{"compound": "Mg12Al18Zn6BiP2", "space_group": "R-3m", "method": "ML-r2SCAN", "enthalpy of formation [eV atom⁻¹]": -0.09}